Estimates from a network trained on simulations for possibly hypothetical materials (not simulated directly)

monoclinic Bi7H16C9O3 (No. 14) / ML-HSE06 / predicted band gap with spin-orbit coupling: 0.81 eV
monoclinic Sc2MgHfIF11 (No. 4) / ML-r²SCAN shifted to the HSE06 gap / birefringence at 589 nm: 0.068
CsNdHgTe3 (Cmcm) / ML-r²SCAN+rVV10 / mean phonon frequency: 81 cm-1
hexagonal W8NbHf2C11 (No. 187) / ML-r2SCAN / predicted band gap with spin-orbit coupling: 0.00 eV
rhombohedral Na2H3IO6 (No. 146) / ML-GW (G0W0@r²SCAN) / predicted least direct gap with spin-orbit coupling: 6.05 eV
tetragonal Ir2Ni7GaMn3Sc4 (No. 127) / ML-r2SCAN / absorption of a small sphere in water (700 to 1350 nm): 4.61 μm²/μm³
orthorhombic Pd3Ni2V3 (No. 71) / ML-r2SCAN / transverse sound speed: 2.81 km/s
In0.0625Al0.6875Ga0.25N/In0.3125Al0.6875N on AlN(0001) / ML-HSE06 + spin-orbit coupling / predicted first layer's gap: 4.33 eV
monoclinic Ga4Zn2Y3 (No. 12) / ML-r2SCAN / interband ε2 (1.5 eV): 20.0
monoclinic Ta3CeS9 (No. 12) / ML-HSE06 / predicted least direct gap: 0.86 eV
Rb3Cd2Br7 (I4/mmm) / ML-r²SCAN+rVV10 / distance to the next conduction band: 1.05 eV
triclinic Mn7V7GeMo7Rh14 (No. 2) / ML-r2SCAN / lead of parallel spins over the best other order: -63 meV per magnetic atom
Ir (001) coating on B-type pentoxide-structured Ta2O5 (110) / ML-r²SCAN+rVV10 (remark: this method failed a lab check) / work of adhesion (at most twice the metal's surface energy): 1.46 J/m²
Ra4MnAl2Te6F4 (Cmce), at 300 K / ML-r2SCAN / heat capacity weighted anharmonic linewidth percent of frequency: 3.13
CsSmAs2S6 (P21) / ML-r²SCAN shifted to the HSE06 gap / onset of direct absorption at 1 per μm: 2.91 eV
Sn (100) coating on B-terminated aluminium diboride-structured VB2 (0001) / ML-r²SCAN+rVV10 (remark: this method failed a lab check) / contact angle: 0 degrees